Approximate values from a learned model.

Cu5AsO4 (space group R3m) / ML-r²SCAN / size of the spin polarisation at Fermi level: 21 %